Output of a DFT surrogate (not calculations)

formula  symmetry  system  theory  remark  result
mullite-type Al4Bi2O9  -  substitutional P impurity at the O site  ML-DFT-HSE06  further charges may be stable  transition level above valence band (0/-1) 2.70 eV
Ti3Pt on F-terminated diamond(110)  -  -  ML-r²SCAN with HSE06 band edges  this method failed a lab check  electron barrier 0.85 eV
Cu4Ge2As2Se3S3  P-42m  -  ML-DFT-HSE06  -  electronic permittivity 9.6
triclinic CrBiSO6  P-1  -  ML-r²SCAN+U and HSE06  -  static dielectric constant 18.6
melt-quenched amorphous Si0.41Al0.32Mg0.27O1.57  -  -  ML-r²SCAN+rVV10  a learned potential made the glass  Young's modulus 100 GPa
melt-quenched amorphous silicon boron zirconium oxynitride (B/(Si+B+Zr) = 0.34, Zr/(Si+B+Zr) = 0.1, N/(N+O) = 0.08)  -  -  ML-r²SCAN+rVV10  a learned potential made the glass  formation energy -2.71 eV/atom
(011)-oriented orthorhombic GaInO3 surface  Pna21  -  ML-DFT-r2SCAN  -  surface energy 1.34 J/m2
monoclinic PdSr2Si2  C2/m  -  ML-DFT-r2SCAN  -  bulk modulus 52 GPa